Formula & Symmetry & Functional & Solar absorptance of an opaque sample [%] \\
\hline
tetragonal Sr$_{7}$Sc$_{2}$Zn$_{17}$Ga$_{7}$Cu$_{7}$Si & P4mm & ML-r²SCAN & 34 \\